These notes report only estimates from a machine-learned model of what the named methods would give, not calculations or measurements. Some random noise has been added.

This section concerns the ZrGe2/SiGe (110) interface with Mg substituting for Si (remark: an idealized interface), whose segregation energy (dopant energy at the best interface site minus that inside the semiconductor) in ML-predicted r²SCAN is about -1.9 eV.
Method: ML-predicted HSE; property: pair binding energy (positive means attraction) for neutral pair from neutral constituents; structure: the Te<sub>Ge</sub>-N<sub>i</sub> associate in germanium (Ge); value: 1.44 eV.
With ML-predicted HSE, the interstitial binding energy (relative to the existing neutral cluster and a distant neutral interstitial, positive if bound) for the defect in Si-I made by adding an extra vanadium atom between lattice sites to a vacancy whose nearest neighbours include four Be is 2.3 eV.
For Ag on Si's site next to Na on Ge's site in zinc-blende SiGe (F-43m, an ordered alloy), we find the ML-predicted HSE binding energy (positive if they attract) (between neutral defects) to be 1.7 eV.
